Estimated by a model fitted to DFT

According to estimated r2SCAN+rVV10, hexagonal aluminum diboride (0001)/tetragonal indium (110) has a work per unit area to separate the interface into two free surfaces of 1.26 J/m².

According to estimated r2SCAN+rVV10, cubic palladium (110)/cubic rubidium selenide (110) (remark: this method failed a lab check: work of separation) has a work per unit area to separate the interface into two free surfaces of 1.27 J/m².

According to estimated r2SCAN+rVV10, tetragonal TaRu (110)/trigonal Ni2In3 (10-10) has a work per unit area to separate the interface into two free surfaces of 3.75 J/m².

At the estimated r2SCAN+rVV10 level, orthorhombic Ag2BaSnS4 (001)/cubic strontium chloride (110) shows a work per unit area to separate the interface into two free surfaces of 0.52 J/m².

At the estimated r2SCAN+rVV10 level, a molybdenum (110) coating on strontium stannate (001) (remark: this method failed a lab check: a work of adhesion's change between two substrates) shows a reversible work per unit area to separate the interface into two free surfaces of 3.36 J/m².

At the estimated r2SCAN+rVV10 level, rhombohedral bismuth (0001)/tetragonal Ca4As2O (101) (remark: this method failed a lab check: work of separation) shows a work per unit area to separate the interface into two free surfaces of 0.62 J/m².

According to estimated r2SCAN+rVV10, Pm-3m ZrIr3(100) on Fm-3m CaSe(100) (remark: this method failed a lab check: work of separation) has a work per unit area to separate the interface into two free surfaces of 1.69 J/m².

According to estimated r2SCAN+rVV10, hexagonal manganese bismuth (10-10)/hexagonal molybdenum diselenide (0001) (remark: this method failed a lab check: work of separation) has a work per unit area to separate the interface into two free surfaces of 0.29 J/m².

At the estimated r2SCAN+rVV10 level, cubic palladium (100)/cubic scandium trialuminide (110) shows a work per unit area to separate the interface into two free surfaces of 4.78 J/m².

According to estimated r2SCAN+rVV10, tetragonal Mo3B2 (201)/orthorhombic yttrium monosilicide (010) has a work per unit area to separate the interface into two free surfaces of 2.56 J/m².

At the estimated r2SCAN+rVV10 level, a titanium nitride (001) coating on lanthanum indate (100) (remark: this method failed a lab check: a work of adhesion's change between two substrates) shows a reversible work per unit area to separate the interface into two free surfaces of 1.95 J/m².

At the estimated r2SCAN+rVV10 level, tetragonal tungsten disilicide (001)/tetragonal zirconium monosulfide (001) shows a work per unit area to separate the interface into two free surfaces of 1.61 J/m².

According to estimated r2SCAN+rVV10, a rhenium (0001) coating on yttrium hexaboride (111) (remark: this method has passed no lab check, and failed one on pairs that react) has a reversible work per unit area to separate the interface into two free surfaces of 3.39 J/m².

According to estimated r2SCAN+rVV10, R3m NiS(11-20) on P-3m1 Ta2C(01-11) has a work per unit area to separate the interface into two free surfaces of 3.12 J/m².

According to estimated r2SCAN+rVV10, cubic Co2MnSi (110)/cubic molybdenum (110) has a work per unit area to separate the interface into two free surfaces of 4.89 J/m².

At the estimated r2SCAN+rVV10 level, an aluminum (111) coating on V-terminated vanadium aluminum carbide (0001) (remark: this method has passed no lab check, and failed one on pairs that react) shows a reversible work per unit area to separate the interface into two free surfaces of 4.38 J/m².

According to estimated r2SCAN+rVV10, cubic PrPt2 (110)/tetragonal tin monoxide (001) (remark: this method failed a lab check: work of separation) has a work per unit area to separate the interface into two free surfaces of 1.3 J/m².

At the estimated r2SCAN+rVV10 level, orthorhombic diniobium carbide (011)/tetragonal tin (100) shows a work per unit area to separate the interface into two free surfaces of 2.33 J/m².

At the estimated r2SCAN+rVV10 level, cubic LuMg (100)/hexagonal chromium antimonide (10-10) shows a work per unit area to separate the interface into two free surfaces of 2.52 J/m².

At the estimated r2SCAN+rVV10 level, tetragonal trinickel phosphide (110)/tetragonal Nb3B2 (100) shows a work per unit area to separate the interface into two free surfaces of 3.91 J/m².

At the estimated r2SCAN+rVV10 level, cubic NdHg (100)/cubic LaRu2 (100) shows a work per unit area to separate the interface into two free surfaces of 3.51 J/m².

According to estimated r2SCAN+rVV10, cubic TmAu (100)/cubic iron rhodium (110) has a work per unit area to separate the interface into two free surfaces of 3.17 J/m².

At the estimated r2SCAN+rVV10 level, cubic silver (111)/cubic gallium antimonide (111)B (remark: this method failed a lab check: work of separation) shows a work per unit area to separate the interface into two free surfaces of 1.23 J/m².

At the estimated r2SCAN+rVV10 level, titanium disilicide (001) [Cmcm]/hexagonal rhenium (10-10) shows a work per unit area to separate the interface into two free surfaces of 4.66 J/m².

At the estimated r2SCAN+rVV10 level, Ga(010) on ReB2(11−20) (rhenium diboride structure) (remark: this method has passed no lab check, and failed one on pairs that react) shows a reversible work per unit area to separate the interface into two free surfaces of 3.13 J/m².

According to estimated r2SCAN+rVV10, Pnnm Ti2Se(100) on Cmcm NiB(010) has a work per unit area to separate the interface into two free surfaces of 2.91 J/m².

According to estimated r2SCAN+rVV10, orthorhombic diniobium carbide (100)/orthorhombic Hf3AlN (001) has a work per unit area to separate the interface into two free surfaces of 3.27 J/m².

At the estimated r2SCAN+rVV10 level, cubic PrHg (111)/hexagonal ruthenium (10-11) shows a work per unit area to separate the interface into two free surfaces of 3.44 J/m².

According to estimated r2SCAN+rVV10, C2/m AlNbO4(001) on Pmc21 AlInN2(100) [wurtzite (11-20)] has a work per unit area to separate the interface into two free surfaces of 1.15 J/m².

At the estimated r2SCAN+rVV10 level, tetragonal titanium hydride (101)/orthorhombic platinum silicide (100) shows a work per unit area to separate the interface into two free surfaces of 2.11 J/m².

At the estimated r2SCAN+rVV10 level, hexagonal Hf5Si3 (10-10)/tetragonal silver tetrafluoroaurate (110) (remark: this method failed a lab check: work of separation) shows a work per unit area to separate the interface into two free surfaces of 6.14 J/m².

According to estimated r2SCAN+rVV10, an AgMg (110) coating on lead tungstate (101) (remark: this method failed a lab check: a work of adhesion's change between two substrates) has a reversible work per unit area to separate the interface into two free surfaces of 0.81 J/m².